A fitted model's guesses (not calculations):

formula & functional & remark & result \\
\hline
orthorhombic SrCaSi(001)/fluorite CaF$_{2}$(110) heterostructure & ML-r²SCAN+rVV10 with HSE06 band edges & - & barrier height for holes going from SrCaSi to CaF$_{2}$ 7.00 eV \\
palmierite-type Ba$_{3}$V$_{2}$O$_{8}$(01-12)/monoclinic Nb$_{2}$O$_{5}$(100) heterostructure & ML-r²SCAN+rVV10 with HSE06 band edges & - & barrier height for holes going from Ba$_{3}$V$_{2}$O$_{8}$ to Nb$_{2}$O$_{5}$ 0.16 eV \\
tetragonal AgIn$_{5}$Se$_{8}$(001)/TiO$_{2}$(100) [P4$_{2}$/mnm] heterostructure & ML-r²SCAN+rVV10 with HSE06 band edges & - & barrier height for holes going from AgIn$_{5}$Se$_{8}$ to TiO$_{2}$ 2.44 eV \\
rhombohedral Ba$_{2}$NF(0001)/cubic CsCl(110) heterostructure & ML-r²SCAN+rVV10 with HSE06 band edges & - & barrier height for holes going from Ba$_{2}$NF to CsCl 4.05 eV \\
cubic NaBr(110)/cubic KCl(100) heterostructure & ML-r²SCAN+rVV10 with HSE06 band edges & - & barrier height for holes going from NaBr to KCl 0.93 eV \\
orthorhombic GdAlO$_{3}$(100)/cubic InSb(110) heterostructure & ML-r²SCAN+rVV10 with HSE06 band edges & 4f levels left out & barrier height for holes going from GdAlO$_{3}$ to InSb -3.50 eV \\
α-AlAsO$_{4}$(0001)/orthorhombic K$_{2}$S$_{3}$(110) heterostructure & ML-r²SCAN+rVV10 with HSE06 band edges & - & barrier height for holes going from AlAsO$_{4}$ to K$_{2}$S$_{3}$ -4.02 eV \\
cubic MgAl$_{2}$O$_{4}$(100)/SiC(110) [F-43m] heterostructure & ML-r²SCAN+rVV10 with HSE06 band edges & - & barrier height for holes going from MgAl$_{2}$O$_{4}$ to SiC -3.01 eV \\
cubic AgBr(111)/post-perovskite CaPtO$_{3}$(010) heterostructure & ML-r²SCAN+rVV10 with HSE06 band edges & - & barrier height for holes going from AgBr to CaPtO$_{3}$ -0.13 eV \\
cubic BAs(110)/cubic Cu$_{3}$NbS$_{4}$(110) heterostructure, lattice match 2 & ML-r²SCAN+rVV10 with HSE06 band edges & - & barrier height for holes going from BAs to Cu$_{3}$NbS$_{4}$ 1.00 eV \\
cubic MgSe(100)/tetragonal CuInS$_{2}$(110) heterostructure & ML-r²SCAN+rVV10 with HSE06 band edges & - & barrier height for holes going from MgSe to CuInS$_{2}$ -0.67 eV \\
P-4m2 InGaSb2(100) [zincblende (110)] on P-4m2 HgCdTe2(001) [zincblende (100)] & ML-r²SCAN+rVV10 with HSE06 band edges & - & barrier height for holes going from InGaSb$_{2}$ to HgCdTe$_{2}$ 0.53 eV \\
monoclinic Cu$_{2}$GeSe$_{3}$(010)/orthorhombic AgCuS(010) heterostructure & ML-r²SCAN+rVV10 with HSE06 band edges & - & barrier height for holes going from Cu$_{2}$GeSe$_{3}$ to AgCuS 0.20 eV \\
monoclinic Gd$_{3}$BiO$_{3}$(100)/tetragonal Bi$_{2}$OS$_{2}$(001) heterostructure & ML-r²SCAN+rVV10 with HSE06 band edges & 4f levels left out & barrier height for holes going from Gd$_{3}$BiO$_{3}$ to Bi$_{2}$OS$_{2}$ 1.98 eV \\
Fm-3m K2Te(111) on Pm-3m KMgF3(100) & ML-r²SCAN+rVV10 with HSE06 band edges & - & barrier height for holes going from K$_{2}$Te to KMgF$_{3}$ 5.19 eV \\
orthorhombic CaTiO$_{3}$(100)/monoclinic Ga$_{2}$Se$_{3}$(010) heterostructure, lattice match 2 & ML-r²SCAN+rVV10 with HSE06 band edges & - & barrier height for holes going from CaTiO$_{3}$ to Ga$_{2}$Se$_{3}$ -2.88 eV \\
tetragonal K$_{2}$MgH$_{4}$(001)/cubic PbTe(100) heterostructure & ML-r²SCAN+rVV10 with HSE06 band edges & - & barrier height for holes going from K$_{2}$MgH$_{4}$ to PbTe -0.90 eV \\
C2/c Y2SiO5(11-1) on R-3 CrCl3(0001) & ML-r²SCAN+rVV10 with HSE06 band edges & - & barrier height for holes going from Y$_{2}$SiO$_{5}$ to CrCl$_{3}$ 1.47 eV \\
orthorhombic SiS$_{2}$(100)/tetragonal CuInS$_{2}$(101) heterostructure & ML-r²SCAN+rVV10 with HSE06 band edges & - & barrier height for holes going from SiS$_{2}$ to CuInS$_{2}$ -1.43 eV \\
orthorhombic Sr$_{2}$Ge(100)/zinc-blende AlSb(110) heterostructure & ML-r²SCAN+rVV10 with HSE06 band edges & - & barrier height for holes going from Sr$_{2}$Ge to AlSb 0.38 eV \\
monoclinic ZnSiO$_{3}$(010)/TiO$_{2}$(110) [P4$_{2}$/mnm] heterostructure & ML-r²SCAN+rVV10 with HSE06 band edges & - & barrier height for holes going from ZnSiO$_{3}$ to TiO$_{2}$ -0.65 eV \\
orthorhombic PtGeSe(010)/trigonal Nd$_{2}$O$_{2}$Se(01-11) heterostructure & ML-r²SCAN+rVV10 with HSE06 band edges & 4f levels left out & barrier height for holes going from PtGeSe to Nd$_{2}$O$_{2}$Se 0.12 eV \\
rhombohedral BaGeF$_{6}$(01-12)/orthorhombic ScAlN$_{2}$(100) [wurtzite (11-20)] heterostructure & ML-r²SCAN+rVV10 with HSE06 band edges & - & barrier height for holes going from BaGeF$_{6}$ to ScAlN$_{2}$ -5.23 eV \\
trigonal GaPO$_{4}$(0001)/orthorhombic RbO(011) heterostructure & ML-r²SCAN+rVV10 with HSE06 band edges & - & barrier height for holes going from GaPO$_{4}$ to RbO -3.32 eV \\